Calculated results with some random noise added

Q: What does approximate r2SCAN give for interstitial antimony diffusion in GeO2 [P42/mnm] (rutile, charge +5)?
A: The migration barrier (along [0 1 0]) is 2.95 eV.

Q: What does approximate r2SCAN give for the -4 state of vacancy-assisted Be on Ga sites (with V_Ga) in Ga2O3 (β-phase) (remark: The guest and the vacancy have formal charges of one sign, so they may repel, and be kept together only by the definition)?
A: The long-range migration barrier (along [0 0 1]) is 1.49 eV.

Q: What does approximate HSE06 give for B_C with a neighbouring V_C carrying total charge +1 in SiC [F-43m] (3C)?
A: The energy barrier for diffusion (excluding formation) (in all three dimensions) is 5.49 eV.

Task: estimate the approximate r2SCAN result for Ni atom at an interstitial site in the +2 charge state in HfSiO4 [I41/amd] (zircon-type, unpaired electrons: 2).
Answer: diffusion barrier (along [0 0 1]) 0.39 eV

Q: What does approximate HSE06 give for Zr_i with charge +2 in MgO (rock-salt, unpaired electrons: 2) (remark: In r2SCAN a form with the displaced host atom further from the guest, or the host further rearranged, lies up to 0.6 eV below the lowest compact form; If the spin changes on the way, to 0 unpaired electrons, the barrier in r2SCAN could be as low as 0.55 eV; If the spin changes on the way, to 0 unpaired electrons, the barrier in HSE06 could be as low as 0.45 eV)?
A: The migration energy (in all three dimensions) is 1.05 eV.

Task: estimate the approximate r2SCAN result for Nb hopping via vacancies in Ru [P63/mmc] (hcp, on Ru's site, paired with a vacancy of Ru).
Answer: long-range migration barrier (in all three dimensions) 2.69 eV

Task: estimate the approximate HSE06 result for Fe(i) in charge state +3 in Al2O3 [C2/m] (θ-phase, unpaired electrons: 5).
Answer: diffusion barrier (along [0 1 0]) 0.26 eV